# Estimates from a network trained on simulations (not simulated directly)

[ML-r2SCAN+rVV10] Bi2Dy4SSe in P2/m: C12 = 38 GPa
[ML-r2SCAN+rVV10] Zn2TeH3 in P21/c: C12 = 15 GPa
[ML-r2SCAN] In3Li6Sc2Se12Sn in I4/mmm: C12 = 33 GPa
[ML-r2SCAN] InMgSr2 in P4/mmm: C12 = 19 GPa